Surrogate-model predictions

[ML-hybrid DFT (HSE06)] zincblende zinc selenide, Sn_Zn–Re_Zn pair: pair binding energy for Re_Zn^{+} + Sn_Zn^{2+} → (Re_Zn–Sn_Zn)^{3+} (energy cost of separating the pair) = -0.51 eV
[surrogate hybrid DFT (HSE06)] m-hafnium oxide, Fe_i–P_Hf pair: pair binding energy for P_Hf^{+} + Fe_i^{+} → (P_Hf–Fe_i)^{2+} (energy cost of separating the pair) = 0.72 eV
[ML-estimated hybrid DFT (HSE06)] HfZrO4 (Pc), Mn on Zr's site next to interstitial Be, an ordered alloy (remark: shallow levels aren't counted): (3−/−) transition level above the valence band = 5.15 eV
[ML-predicted hybrid DFT (HSE06)] hexagonal La2O3 (P-3m1), Te on O's site next to interstitial Be (remark: shallow levels aren't counted): (2+/4+) transition level above the valence band = 1.6 eV
[ML-predicted hybrid DFT (HSE06)] wurtzite gallium nitride, V_N–V_N pair: pair binding energy for V_N^{0} + V_N^{+} → (V_N–V_N)^{+} (energy cost of separating the pair) = 0.46 eV
[ML-DFT (r2SCAN)] rocksalt magnesium oxide, diffusion of Mg-site Sr via Mg vacancies, -2 charge state: migration barrier = 2.54 eV
[ML-hybrid DFT (HSE06)] 2H-tungsten diselenide (P63/mmc), Cr_i–Re_W pair: pair binding energy for Re_W^{+} + Cr_i^{2+} → (Re_W–Cr_i)^{3+} (energy cost of separating the pair) = -0.73 eV
[ML-estimated hybrid DFT (HSE06)] anatase titanium dioxide, interstitial vanadium diffusion, +3 charge state: migration barrier = 1.2 eV
[surrogate hybrid DFT (HSE06)] rutile germanium dioxide (P42/mnm), In_Ge–Ga_Ge pair (remark: shallow levels aren't counted): (−/0) acceptor level above the valence band = 0.63 eV
[ML-predicted hybrid DFT (HSE06)] zincblende indium phosphide (F-43m), S_P–B_In pair: pair binding energy for Fermi energy at the conduction band edge (energy cost of separating the pair) = -0.06 eV
[estimated hybrid DFT (HSE06)] 4H-SiC (P63mc), Al on Si's site next to interstitial Fe (remark: shallow levels aren't counted): (0/+) donor level below the conduction band = 2.18 eV
[surrogate hybrid DFT (HSE06)] Si2N2O (Cmc21), Te on N's site next to a vacancy of N: pair binding energy for Te_N^{+} + V_N^{+} → (Te_N–V_N)^{2+} (energy cost of separating the pair) = 0.21 eV
[ML-estimated DFT (r2SCAN)] zincblende zinc telluride, interstitial Mn (Mn_i) diffusion, +1 charge state: migration barrier = 0.47 eV
[ML-predicted hybrid DFT (HSE06)] bixbyite indium oxide, C_i–Si_In pair (remark: shallow levels aren't counted): (+/3+) transition level above the valence band = 2.24 eV
[estimated hybrid DFT (HSE06)] tetragonal strontium titanate (I4/mcm), V_Sr–Fe_Ti pair (remark: shallow levels aren't counted): (4−/3−) transition level below the conduction band = 0.2 eV
[surrogate hybrid DFT (HSE06)] CuAu-type In0.5Ga0.5As, Y_In–B_Ga pair, an ordered alloy: pair binding energy for neutral defects (energy cost of separating the pair) = 0.07 eV
[ML-predicted hybrid DFT (HSE06)] h-BN (P63/mmc), O on N's site next to interstitial Na (remark: shallow levels aren't counted): (+/2+) double donor level above the valence band = 2.55 eV
[ML-predicted hybrid DFT (HSE06)] theta-alumina, P_O–O_Al pair (remark: shallow levels aren't counted): (3−/2−) triple acceptor level above the valence band = 5.69 eV
[surrogate hybrid DFT (HSE06)] β-silicon nitride, Sn_Si–Sc_Si pair: pair binding energy for Sc_Si^{+} + Sn_Si^{0} → (Sc_Si–Sn_Si)^{+} (energy cost of separating the pair) = 0.16 eV
[surrogate hybrid DFT (HSE06)] zincblende cadmium telluride, diffusion of Cd-site Cu via Cd vacancies, -2 charge state: migration barrier = 1.24 eV
[ML-estimated DFT (r2SCAN)] rhombohedral yttrium oxyfluoride, interstitial P (P_i) diffusion, +3 charge state: migration barrier = 1.66 eV
[ML-estimated hybrid DFT (HSE06)] tungstenite (tungsten disulfide) (P63/mmc), Na_i–La_W pair: pair binding energy for Fermi energy at the conduction band edge (energy cost of separating the pair) = 0.96 eV
[ML-predicted hybrid DFT (HSE06)] wurtzite AlN (P63mc), As on N's site next to S on N's site: pair binding energy for neutral defects (energy cost of separating the pair) = 0.08 eV
[ML-estimated hybrid DFT (HSE06)] orthorhombic yttrium fluoride, interstitial Ca (Ca_i) diffusion, +2 charge state: migration barrier = 1.56 eV
[ML-estimated hybrid DFT (HSE06)] zincblende Si0.5Ge0.5, Zn_Si–Ag_Ge pair, an ordered alloy: pair binding energy for Ag_Ge^{0} + Zn_Si^{2-} → (Ag_Ge–Zn_Si)^{2-} (energy cost of separating the pair) = 0.6 eV
[estimated DFT (r2SCAN)] Ge (Fd-3m), P migration by the interstitial mechanism, diamond-cubic, charge 0: migration barrier = 0.68 eV
[ML-estimated hybrid DFT (HSE06)] CaF2 (calcium fluoride) (Fm-3m), Sn_Ca–Cl_F pair: pair binding energy for Cl_F^{0} + Sn_Ca^{-} → (Cl_F–Sn_Ca)^{-} (energy cost of separating the pair) = 0.81 eV
[ML-predicted hybrid DFT (HSE06)] tetragonal zirconia, interstitial Hf (Hf_i) diffusion, +2 charge state: migration barrier = 2.44 eV
[estimated hybrid DFT (HSE06)] zincblende gallium arsenide (F-43m), Zn_Ga–Ta_Ga pair (remark: shallow levels aren't counted): (0/+) donor level above the valence band = 0.88 eV
[surrogate DFT (r2SCAN)] rocksalt zirconium nitride, diffusion of Zr-site Y via Zr vacancies: migration barrier = 3.92 eV
[ML-predicted hybrid DFT (HSE06)] cubic Sc2O3 (Ia-3), Si on Sc's site next to interstitial Ni: pair binding energy for Si_Sc^{+} + Ni_i^{2+} → (Si_Sc–Ni_i)^{3+} (energy cost of separating the pair) = 0.32 eV
[surrogate hybrid DFT (HSE06)] cubic yttrium oxide, P_O–Ga_Y pair (remark: shallow levels aren't counted): (+/3+) transition level above the valence band = 2.6 eV